Machine-learning estimates for known or invented materials

C26H36Cd2N2Se6 in P-1 / ML-r2SCAN+rVV10 / bulk over shear modulus: 2.31
MgZnHg2Se2S2 in Pca21 / ML-r²SCAN / bulk over shear modulus: 3.25